ML estimates (not first-principles results)

compound, symmetry, system, functional, remark, result
amorphous HfO2/Ru3Ta interface, -, -, ML-r2SCAN meta-GGA, a learned potential made the glass; this method failed a lab check, effective work function 4.2 eV
"amorphous HfO2/TiZn interface, with 7 interfacial O atoms per nm²", -, -, ML-r2SCAN meta-GGA, a learned potential made the glass; this method failed a lab check, effective work function 3.9 eV
Tl2SrCdCl6, R-3, -, ML-r2SCAN+rVV10, -, effective mass (holes) 2.4 mₑ
film of CoPt (101) (P4/mmm) on InSb (100) (F-43m), -, -, ML-r2SCAN+rVV10, this method failed a lab check, work of separation (WoS) 2.1 J m⁻²
Si4SbAs2, Cccm, -, ML-r2SCAN+rVV10, -, bulk modulus 40 GPa
CdP2, Pna21, C on P's site, ML-HSE06 hybrid DFT, further charges may be stable, (0/−1) thermodynamic transition level above the valence band edge 0.5 eV
film of Bi2Al4O9 (100) (Pbam) on CdSe (110) (F-43m), -, -, ML-r2SCAN+rVV10, this method failed a lab check, work of separation (WoS) 0.4 J m⁻²
Y5BiSb4, R-3m, -, ML-HSE06 hybrid DFT, -, predicted energy gap 0.0 eV
amorphous B0.7Ti0.3ON0.43/Ge gate stack, -, -, ML-r2SCAN with hybrid band edges, a learned potential made the glass; this method failed a lab check, conduction band discontinuity (barrier for electrons) 2.1 eV
BaCoReSi2, P2, -, ML-r2SCAN meta-GGA, -, bulk modulus 89 GPa
Hf6GeSi, Pm-3, (211) surface, ML-r2SCAN meta-GGA, -, vacuum work function 3.7 eV
InV3Ti3MgC2, P1, -, "ML-r2SCAN, quasi-harmonic to first order", -, mean linear thermal expansion coefficient at 300 K from r2SCAN 7 ppm/K